All results below come from a machine-learned surrogate that estimates what the named method would give; none is a calculation or measurement. Some random noise has been added.

Q: What is the ML-estimated HSE06 defect-pair binding energy for a single Hf atom replacing Ga next to an extra Mo atom between lattice sites in zinc-blende GaSb (remark: all defects neutral)? A: 1.2 eV.
For a system consisting of hexagonal La2O3 containing one Pd atom in an interstitial position and Hf at a site normally held by La as nearest neighbours, the ML-estimated HSE06 binding energy (energy released when two neutral defects form a neutral pair) is about 1.4 eV.
For Fe at an interstitial site as a nearest neighbour of In at a site normally held by Al in θ-Al2O3 (remark: all defects neutral), ML-estimated HSE06 gives the pairwise binding energy as 1.13 eV.
Evaluating the binding energy (neutral pair relative to its separate neutral parts, positive if bound) for rhombohedral LaAlO3 with one Ru atom in an interstitial position sitting right next to substitutional Y on the Al site with ML-estimated HSE06 gives 1.0 eV.
Property: pair binding strength (energy by which the neutral pair lies below its separate neutral constituents); system: Pd at a site normally held by Si next to the Pd interstitial in hafnon, HfSiO4; ML-estimated HSE06 value: 6.35 eV.
In the case of the In_Al substitutional defect next to a vacancy left by a missing Al atom in LaAlO3 (R-3c), the neutral-state binding energy from ML-estimated HSE06 is about 0.3 eV.
The ML-estimated HSE06 data give the pair stabilization energy (energy saved by combining two neutral defects into a neutral complex) for P on the O sublattice next to an interstitial Ti atom in rock-salt MgO as 6.15 eV.
In the case of the first-neighbour pair formed by an interstitial W atom and Si at a site normally held by Ti in rutile TiO2, the neutral-pair binding energy from ML-estimated HSE06 is 0.3 eV.
Applied to Mo occupying one W site directly beside one N atom in place of a host S atom in bulk 2H-WS2, ML-estimated HSE06 gives the defect binding energy (pair and separate parts all uncharged, positive means bound) as 0.7 eV.
The pair binding energy (neutral charge states, negative if unbound) obtained with ML-estimated HSE06 for substitutional N on the Mo site with the Mo vacancy as its nearest neighbour in monolayer MoTe2 is 0.73 eV.
For substitutional Na on the Ga site and substitutional B on the Ga site on neighbouring sites in GaP (F-43m), the neutral complex binding energy at the ML-estimated HSE06 level of theory is 1.1 eV.
